Output of a DFT surrogate for possibly hypothetical materials (not calculations)

ML-HSE06 run on monoclinic RbAsF₄ (No. 4) finished: high-frequency dielectric constant ε∞ = 2.08
ML-HSE06 run on tetragonal LaYO₂Se (No. 107) finished: high-frequency dielectric constant ε∞ = 5.31
ML-r2SCAN run on orthorhombic LaLuS₃ (No. 62) finished: high-frequency dielectric constant ε∞ = 6.67
ML-HSE06 run on monoclinic BiZnCoO₅ (No. 14) finished: high-frequency dielectric constant ε∞ = 4.95
ML-r2SCAN run on K3Rb2VIn3Se9 (Pmn21) finished: high-frequency dielectric constant ε∞ = 4.79
ML-r2SCAN run on tetragonal MgBeSe₂ (No. 122) finished: optical dielectric constant calculated with r2SCAN = 4.97
ML-HSE06 run on beta-lithium gallate finished: high-frequency dielectric constant ε∞ = 3.00
ML-HSE06 run on orthorhombic zirconyl fluoride (No. 29) finished: high-frequency dielectric constant ε∞ = 3.23
ML-r2SCAN run on tetragonal Sr₃Sn₂ (No. 96) finished: high-frequency dielectric constant ε∞ = 18.3
ML-r2SCAN run on rhombohedral ScFeF₆ (No. 148) finished: optical dielectric constant calculated with r2SCAN = 2.49
ML-HSE06 run on cubic Be₂Al₁₀Se₁₇ (No. 212) finished: high-frequency dielectric constant ε∞ = 6.63
ML-r2SCAN run on orthorhombic ThHfTa₂N₆ (No. 26) finished: optical dielectric constant calculated with r2SCAN = 11.4